Surrogate-model predictions

P213 ZrOS(110) on Fm-3m K2Te(110) / ML-predicted r2SCAN+rVV10 / interface separation energy: 0.92 J/m^2
ferroelectric orthorhombic HfO2(100) covered by spinel ZnAl2S4(100) / ML-predicted r2SCAN+rVV10 / interface separation energy: 1.24 J/m^2
rhombohedral BaSiF6(11-20) covered by hexagonal LaBr3(10-10) / ML-predicted r2SCAN+rVV10 / interface separation energy: 0.21 J/m^2
rhombohedral CuAlO2(01-12) covered by orthorhombic YSi(010) / ML-predicted r2SCAN+rVV10 (remark: this method failed a lab check: work of separation) / interface separation energy: 1.16 J/m^2